Estimates, from a fitted model

compound | ML-estimated work function [eV]
CuH5C3SN3.6O0.4 is 5.46
Se0.92S0.08 is 4.96
P0.8As0.2 is 4.54
P0.9958Ba0.0042 is 4.13
TaGa2 is 4.41
Ba7Zn3 is 2.48
W3Si is 4.69
Zn0.61Fe0.39S is 4.92
NaFeP is 2.67
Ca2O is 2.89
La0.95Nd0.05B5.86 is 2.81
NaCo2Ni2 is 3.36
Rb2LaCl6 is 4.59
CGeH5Br3N2 is 5.03
Lu2Hg is 3.60
LuGeTe is 4.53
Se0.8Te0.2 is 5.01
Cr4Se3 is 4.41
NaLaMgSe3 is 4.29
Rb2SeI5.82F0.18 is 5.09
Ta6Hg3H17C3I11 is 4.49
La0.3Sr0.7B6 is 2.53
Co0.09Ni2.91Ge is 4.81
Mn3CuPdO8 is 6.27